Values estimated by a neural network for real and hypothetical materials (not first-principles results).

Crystal & Symmetry & Method & Birefringence (λ = 589 nm) \\
\hline
KNaZrS3 & C2/c & ML-r2SCAN+rVV10 shifted to the HSE06 gap & 0.215 \\
La$_{2}$Mn$_{3}$Sb$_{3}$O$_{14}$ & No. 12 & ML-r2SCAN+U shifted to the HSE06 gap & 0.084 \\
AgSbNpS$_{4}$ & No. 74 & ML-r2SCAN shifted to the HSE06 gap & 0.27 \\
ScAg4Rh3Se8 & Ima2 & ML-r2SCAN shifted to the HSE06 gap & 0.34 \\
P6H8ZnClN2 & P21/c & ML-r2SCAN+rVV10 shifted to the HSE06 gap & 0.183 \\
Sr$_{5}$V$_{2}$O$_{12}$ & No. 151 & ML-r2SCAN shifted to the HSE06 gap & 0.052 \\
CsLiCd$_{2}$P$_{2}$ & No. 164 & ML-r2SCAN+rVV10 shifted to the HSE06 gap & 0.46 \\
RaTc$_{2}$O$_{8}$ & No. 71 & ML-r2SCAN+rVV10 shifted to the HSE06 gap & 0.082 \\
Sn$_{2}$(AlF$_{4}$)F$_{3}$ & No. 62 & ML-r2SCAN+rVV10 shifted to the HSE06 gap & 0.038 \\
K$_{6}$Ba$_{2}$Cu$_{2}$Pt$_{3}$Br$_{24}$ & No. 148 & ML-r2SCAN+rVV10 shifted to the HSE06 gap & 0.196 \\
LiAlP$_{2}$S$_{6}$ & No. 5 & ML-r2SCAN+rVV10 shifted to the HSE06 gap & 0.34 \\
CsNaHg2Br6 & R-3 & ML-r2SCAN+rVV10 shifted to the HSE06 gap & 0.070 \\
Si$_{16}$H$_{22}$N$_{2}$O$_{5}$ & No. 1 & ML-r2SCAN+rVV10 shifted to the HSE06 gap & 0.114 \\
Sr$_{2}$CeTaO$_{6}$ & No. 12 & ML-r2SCAN+U shifted to the HSE06 gap & 0.0219 \\
H$_{30}$C$_{27}$N$_{4}$Cl$_{2}$O$_{6}$ & No. 4 & ML-r2SCAN+rVV10 shifted to the HSE06 gap & 0.228 \\
InLi$_{2}$RbCl$_{6}$ & R$\bar{3}$ & ML-r2SCAN shifted to the HSE06 gap + SOC & 0.0129 \\
Cs$_{3}$IrF$_{6}$ & No. 12 & ML-r2SCAN shifted to the HSE06 gap + SOC & 0.0048 \\
CaMgCuP$_{2}$O$_{8}$ & No. 143 & ML-r2SCAN shifted to the HSE06 gap & 0.061 \\
NaSbP$_{2}$S$_{6}$ & No. 4 & ML-r2SCAN+rVV10 shifted to the HSE06 gap & 0.206 \\
SnTaF$_{6}$ & No. 12 & ML-r2SCAN shifted to the HSE06 gap & 0.046 \\
Na$_{2}$MgP$_{4}$O$_{12}$ & No. 125 & ML-r2SCAN shifted to the HSE06 gap & 0.0161 \\
GdScGeO5 & C2/c & ML-r2SCAN shifted to the HSE06 gap & 0.060 \\
Rb2CeI4Cl2 & C2/m & ML-r2SCAN+rVV10 shifted to the HSE06 gap & 0.37 \\
CsTb$_{5}$S$_{8}$ & No. 12 & ML-r2SCAN+rVV10 shifted to the HSE06 gap & 0.084 \\